Surrogate-model predictions

monoclinic HfO2 (P21/c), Sc on Hf's site next to interstitial N by estimated hybrid DFT (HSE06) (remark: shallow levels aren't counted) -> (+/0) level relative to the valence band maximum 2.31 eV
θ-Al₂O₃ (C2/m), complex of a beryllium substitutional on aluminum and the nitrogen interstitial by ML-predicted hybrid DFT (HSE06) (remark: shallow levels aren't counted) -> (2+/+) level relative to the valence band maximum 0.57 eV
4H-SiC (P6₃mc), complex of a germanium substitutional on carbon and a vanadium substitutional on silicon by ML-hybrid DFT (HSE06) -> pairing energy for Ge(C)⁰ + vanadium(Si)⁻ -> (Ge(C)–vanadium(Si))⁻ (positive means attraction) 0.34 eV
ordered Hf₀.₅Zr₀.₅O₂ (Pc), complex of a barium substitutional on zirconium and a calcium substitutional on hafnium, an ordered alloy by ML-estimated hybrid DFT (HSE06) -> pairing energy for E_F at the CBM (positive means attraction) -0.37 eV